Estimates, from a fitted model

# ML-estimated thermal conductivity k [W m⁻¹ K⁻¹]; ML-estimated enthalpy of formation [eV/atom]; ML-estimated Debye temperature [K]; ML-estimated thermal expansion coefficient [10⁻⁶ K⁻¹]
HfGeCl6: 0.88 -1.63 170 24
cubic Ga5CuS8 [F-43m]: 3.42 -0.88 330 9
In2V6Mg3C3O27: 2.67 -2.25 410 6.6
BaB1.7Mn0.3C2: 10.1 -0.34 470 8
CuSbBr2O: 0.73 -0.85 170 19
Nb2O: 25.0 -1.45 450 7.3
Zn0.99Mn0.01O: 30.4 -1.82 420 4.2
Rh8AsCe2: 12.3 -0.63 270 10
Er2GeO5: 3.56 -3.29 380 7.2
Ag9TlSe5: 0.194 -0.15 150 22
WPr6O12: 1.70 -3.46 380 10
K12GeIrO10: 1.28 -1.60 260 25
Sb2WS6: 1.92 -0.39 210 14
LaTbO3: 2.17 -3.81 400 10
InTe3As3: 0.71 -0.15 180 16
F8Li2SmY: 3.65 -4.05 390 13